LaFe₄Au₃O₁₂ (Im3̄), (100) surface plane / ML-r2SCAN+U / surface energy γ 1.56 J/m²
Mg₂CdAs₂ (Cmc2₁), (010) surface plane / ML-r2SCAN+rVV10 / surface energy γ 0.78 J/m²